Learned estimates of DFT results for materials that may not exist (not first-principles results).

Calculations on triclinic C30H28N4 in #2 with ML-r2SCAN yield a transverse elastic wave velocity vt of 1.96 km/s.